* Nb2SiTe4 (P21/c), (001) surface, from the bulk band edges: ML-r2SCAN+rVV10 ionization potential 4.46 eV
* intermetallic Mg4Ni3In8 (P-4m2, #115): ML-DFT (r2SCAN) formation energy -0.12 eV per atom
* AgZnInTe3 (silver zinc indium telluride) (Cc, #9), V_Te× center, in the tellurium-rich limit: ML-r2SCANh formation energy 2.07 eV
* Nb3Sn contact on CdS(0001): ML-DFT (r2SCAN) interface energy 0.03 J/m²
* ordered Cs2.5Li0.5Sb (P63/mmc, #194): ML-r2SCAN+rVV10 mean electron effective mass 0.238 electron masses
* Rb12ZnCdBr16 (rubidium zinc cadmium bromide) (P1, #1), (011) surface plane, from the bulk band edges: ML-r2SCAN+rVV10 ionization potential 5.83 eV
* K5Ir14O28 (P-6): ML-DFT (r2SCAN) shear modulus 31.2 GPa
* AuCrHfS4 (Imma), (110) surface, from the bulk band edges: ML-hybrid DFT (HSE06) ionization potential 5.87 eV